Machine-learning estimates, not calculations

ML-HSE06 gives the O_Se substitutional defect immediately neighbouring Fe at a site normally held by W in 2H-WSe2 a binding energy (positive if they attract) (Fe_W(-2) + O_Se(0) → Fe_W–O_Se(-2)) of 0.12 eV.